Rough figures, taken from calculations and perturbed at random

Formula & Symmetry & Case & Theory & Remark & Result \\
\hline
monoclinic ZrO2 & - & Ca on Zr's site next to La on Zr's site & approximate HSE06 & the host may rearrange around Ca_Zr–La_Zr(+2); the host may rearrange around Ca_Zr(0); the host may rearrange around La_Zr(+2) & binding energy for E_F pinned at the host's own trapped hole's level 0.72 eV \\
zinc-blende GaP & F-43m & complex of O in place of one P atom and a missing P atom & approximate HSE06 & the host may rearrange around O_P–v_P(0); O_P–v_P(-1) can rearrange into a lower defect; the host may rearrange around O_P–v_P(-1); O_P–v_P can rearrange into a lower defect & 0/-1 ionization level above the VBM 2.06 eV \\
wurtzite AlN & - & substitutional Hf on the Al site immediately neighbouring substitutional S on the N site & approximate HSE06 & - & pair binding energy (Hf_Al(0) + S_N(+1) → Hf_Al–S_N(+1)) 0.04 eV \\
alpha-SnO & P4/nmm & single K atom replacing Sn adjacent to the In_Sn substitutional defect & approximate HSE06 & - & transition level above valence band (0/-2) 0.26 eV \\
zinc-blende ZnTe & - & Al substituting for Zn beside an Al atom occupying a Zn site & approximate HSE06 & - & charge-conserving binding energy for Al_Zn(+1) + Al_Zn(+1) + 2 e⁻ → Al_Zn–Al_Zn(0) 0.84 eV \\
wurtzite GaN & - & first-neighbour pair formed by Cd substituting for Ga and a single Zn atom replacing Ga & approximate HSE06 & - & 0/-1 ionization level above the VBM 0.34 eV \\
monoclinic HfO2 & P21/c & C atom occupying an O site & approximate HSE06 & - & transition level below conduction band (+3/+1) 2.73 eV \\
zinc-blende GaAs & - & Zn occupying one Ga site in the first coordination shell of Si substituting for As & approximate HSE06 & - & binding energy (positive if they attract) (between neutral defects) -0.02 eV \\